crystal  space group  case  functional  remark  result
Ca2InMg2  C2/c, No. 15  (1 1 -1) facet  ML-r2SCAN  -  vacuum work function 3.12 eV
GaN(000-1) covered by Zr5Si3  -  -  ML-r2SCAN with HSE06 band edges  this method failed a lab check  electron Schottky barrier 0.75 eV
Li10Sb2SeTe  P-1, No. 2  single Sb ↔ Li site swap, charge: 0  ML-r2SCAN+rVV10  -  close anti-site pair energy 3.05 eV
junction between In0.0625Al0.5625Ga0.375As0.9375P0.0625 and AlAsSb (50% Sb) (substrate: InP(001))  -  -  ML-HSE06 + SOC  this method failed a lab check  conduction band offset ΔE_c (positive if lower in the first layer) 0.17 eV
C3CoN3Sr3  C2, No. 5  -  ML-r2SCAN  -  electron effective mass 0.90 m_e
Ga9Sc5Th10  Cmmm, No. 65  -  ML-r2SCAN  -  shear modulus 39.8 GPa
thallium indium disulfide  I4/mcm, No. 140  (1 0 0) facet  ML-r2SCAN+rVV10  -  valence band maximum below the vacuum level 6.03 eV
N4Ta3  Amm2, No. 38  -  ML-r2SCAN, quasi-harmonic to first order  -  average linear CTE at 300 K (r2SCAN) 5.3 ppm/K
B7DyFe24Mn3  P-62m, No. 189  -  ML-r2SCAN  -  shear modulus 92 GPa
CrFe14Sc3Y3  P-1, No. 2  -  ML-r2SCAN  -  shear modulus 56 GPa
Ca2Cu2GaLaO7  P1, No. 1  -  ML-r2SCAN  -  effective mass of holes 0.59 m_e
glassy aluminum sodium tin phosphorus oxide (Al0.48Na0.28Sn0.12P0.12O1.4)  -  -  ML-r2SCAN+rVV10  a learned potential made the glass  density 3.26 g/cm3